Task: estimate the ML-r²SCAN result for hexagonal Cu$_{2}$Mn$_{3}$Ho (space group No. 191).
Answer: elastic constant C$_{44}$ 53 GPa

Task: estimate the ML-r²SCAN result for tetragonal MgRuSrGe$_{2}$ (space group No. 119).
Answer: elastic constant C$_{44}$ 53 GPa

Task: estimate the ML-r²SCAN result for triclinic Ag$_{2}$Zn$_{2}$Pd$_{5}$ (space group No. 2).
Answer: elastic constant C$_{44}$ 55 GPa

Q: What does ML-r²SCAN+rVV10 give for orthorhombic GaBiSr$_{2}$O$_{5}$ (space group No. 36)?
A: The elastic constant C$_{44}$ is 38 GPa.

Q: What does ML-r²SCAN give for trigonal Ta$_{4}$Ra$_{5}$O$_{15}$ (space group No. 165)?
A: The elastic constant C$_{44}$ is 45 GPa.

Task: estimate the ML-r²SCAN result for monoclinic Ni$_{14}$TiSi (space group No. 12).
Answer: elastic constant C$_{44}$ 119 GPa

Q: What does ML-r²SCAN give for monoclinic Au$_{6}$Mg$_{5}$Y (space group No. 10)?
A: The elastic constant C$_{44}$ is 38 GPa.

Q: What does ML-r²SCAN give for triclinic Zr$_{7}$O$_{8}$N$_{4}$ (space group No. 1)?
A: The elastic constant C$_{44}$ is 100 GPa.

Q: What does ML-r²SCAN give for Hf3Ga (space group Pm-3m)?
A: The elastic constant C$_{44}$ is 90 GPa.

Task: estimate the ML-r²SCAN result for Sn2Rh3AuGe4 (space group P-4m2).
Answer: elastic constant C$_{44}$ 29 GPa

Task: estimate the ML-r²SCAN result for rhombohedral ScAuP$_{2}$ (space group No. 166).
Answer: elastic constant C$_{44}$ 29 GPa

Task: estimate the ML-r²SCAN+rVV10 and r²SCAN result for hexagonal Sr$_{4}$OBr$_{6}$ (space group No. 186).
Answer: elastic constant C$_{44}$ 16 GPa

Q: What does ML-r²SCAN give for La6U2Cr2Rh9C9 (space group Cm)?
A: The elastic constant C$_{44}$ is 41 GPa.

Task: estimate the ML-r²SCAN+rVV10 result for Li4MnPb2Se7 (space group Cc).
Answer: elastic constant C$_{44}$ 12 GPa

Task: estimate the ML-r²SCAN result for tetragonal HgBiO$_{2}$I (space group No. 99).
Answer: elastic constant C$_{44}$ 13 GPa

Task: estimate the ML-r²SCAN+U result for monoclinic MnSiO$_{3}$ (space group No. 8).
Answer: elastic constant C$_{44}$ 41 GPa

Q: What does ML-r²SCAN+U and HSE06 give for InCrO4 (space group P3)?
A: The elastic constant C$_{44}$ is 42 GPa.

Q: What does ML-r²SCAN+rVV10 give for tetragonal CsCl$_{2}$ (space group No. 139)?
A: The elastic constant C$_{44}$ is 6 GPa.

Task: estimate the ML-r²SCAN result for hexagonal ZnAu$_{2}$Mg$_{3}$Y$_{3}$ (space group No. 189).
Answer: elastic constant C$_{44}$ 45 GPa

Task: estimate the ML-r²SCAN result for monoclinic ScLa$_{2}$SrS$_{4}$ (space group No. 10).
Answer: elastic constant C$_{44}$ 64 GPa

Q: What does ML-r²SCAN give for triclinic TaLaSrO$_{4}$F$_{2}$ (space group No. 2)?
A: The elastic constant C$_{44}$ is 47 GPa.

Task: estimate the ML-r²SCAN+rVV10 result for triclinic Bi$_{6}$Sn$_{2}$LaCa$_{2}$ (space group No. 2).
Answer: elastic constant C$_{44}$ 19 GPa

Q: What does ML-r²SCAN give for AlLuO2 (space group R-3m)?
A: The elastic constant C$_{44}$ is 65 GPa.

Task: estimate the ML-r²SCAN result for tetragonal PbCo$_{4}$Th (space group No. 119).
Answer: elastic constant C$_{44}$ 27 GPa